All results below come from a machine-learned surrogate that estimates what the named method would give; none is a calculation or measurement. Some random noise has been added.

Here the binding energy (energy released when two neutral defects form a neutral pair) for Zn on a host lattice site with a single Hf interstitial as its nearest neighbour in silicon is given by ML-estimated HSE06 as about 2.12 eV.
Note that the ML-estimated HSE06 sequential binding energy (energy with which the preformed neutral cluster holds one further neutral interstitial) for a monovacancy with four S substituted in its first shell in Ge (Fd-3m) with a single Cr interstitial attached is 1.7 eV.
The short answer is that the ML-estimated HSE06 complex binding energy (sum of the two neutral formation energies minus that of the neutral pair) for the 1NN complex of the Zn_i defect with N at a site normally held by Si in SiGe, ordered as zinc blende (the real alloy is random) is about 2.71 eV.
The predicted pair binding energy (energy of the isolated neutral defects minus that of the neutral pair) for Ag at a site normally held by Ge next to the B_i defect in SiGe, using ML-estimated HSE06, is 3.1 eV.
